Estimates, from a fitted model

Columns: ML-estimated total thermal conductivity [W m⁻¹ K⁻¹]; ML-estimated bulk modulus B [GPa]; ML-estimated enthalpy of formation [eV per atom]; ML-estimated highest optical phonon frequency [cm⁻¹]; ML-estimated characteristic Debye temperature [kelvin]
Ga2TeS2 | 2.46 34.3 -0.8 380 250
Zn0.79Cd0.21Se | 3.92 61 -0.8 227 250
Hf$_{0.1007}$S$_{2}$Ti$_{0.9063}$ | 4.32 45.7 -1.5 376 320
B$_{3}$Pb$_{2}$Se$_{2}$ | 8.4 49.9 -0.09 1053 180
Sr$_{3}$Ge$_{2}$S$_{7}$ | 1.38 41.5 -1.5 434 270
Cu0.42Bi2Se2.95S0.05 | 0.64 42.3 -0.32 201 160
Ca0.6Sr0.4F2 | 4.12 75 -4.2 356 440
TeI$_{2}$ | 0.85 13.0 -0.09 173 110
K$_{5}$La$_{2}$F$_{11}$ | 1.80 36.7 -3.6 389 290
Sr$_{0.8316}$Be$_{0.04}$Te$_{0.12}$Pt$_{0.0084}$Se | 0.81 42.2 -1.9 322 230
ZrFe2Ti2Tl2Se10 | 0.70 33.2 -0.9 320 180
SBr$_{2}$O$_{2}$ | 1.39 9.0 -0.73 1149 150
Ba$_{9}$Hf$_{3}$Sn$_{2}$O$_{19}$ | 1.82 124 -3.2 675 380
BeGeAs2 | 37.1 78 -0.21 555 410
Y$_{3}$AgSnSe$_{7}$ | 0.78 56 -1.5 253 220
In$_{4}$Bi$_{2}$Se$_{9}$ | 0.68 33.1 -0.50 220 180